Output of a DFT surrogate for materials that may not exist

Calculations on Hf substituting for Sc (HfSc) in ScAs₃O₉ (space group Cc) (in the growth that favours it most) with ML-r2SCAN with HSE06 band edges (remark: further charges may be stable) yield a ΔHf (EF = E_VBM + Eg/2) of 0.2 eV.

With ML-r2SCAN with HSE06 band edges, we obtain for O on Se's site in Sm2Ti2O5Se2 (space group I4/mmm) (in the growth that favours it most) (remark: further charges may be stable) a ΔHf (EF = E_VBM + Eg/2) of 0.9 eV.

Calculations on F on O's site in ZnTa2O6 (space group Pbcn) (in the growth that favours it most) with ML-r2SCAN with HSE06 band edges (remark: further charges may be stable) yield a ΔHf (EF = E_VBM + Eg/2) of -1.1 eV.

With ML-r2SCAN+rVV10 with HSE06 band edges, we obtain for N substituting for Te (NTe) in chalcopyrite CuAlTe₂ (in the growth that favours it most) (remark: further charges may be stable) a ΔHf (EF = E_VBM + Eg/2) of 2.3 eV.